ML estimates for materials that may not exist (not first-principles results):

With ML-r2SCAN, we obtain for the Cr<sub>8</sub>In<sub>2</sub>Ga<sub>2</sub>Ni<sub>2</sub>S<sub>19</sub> (001) surface in P-1, #2 (from the bulk band edges) an ionization potential of 5.20 eV.
With ML-r²SCAN+rVV10, we obtain for the ZnGa<sub>3</sub>GeP<sub>5</sub> (130) surface in C222<sub>1</sub>, #20 (from the bulk band edges) an ionization potential of 5.41 eV.
Calculations on the Al<sub>2</sub>NdMoO<sub>6</sub> (010) surface in P-1, #2 (from the bulk band edges) with ML-r²SCAN+U (remark: 4f levels left out) yield an ionization potential of 4.99 eV.
Calculations on the LaGd<sub>7</sub>Nb<sub>8</sub>O<sub>32</sub> (100) surface in C2, #5 (from the bulk band edges) with ML-r2SCAN yield an ionization potential of 6.59 eV.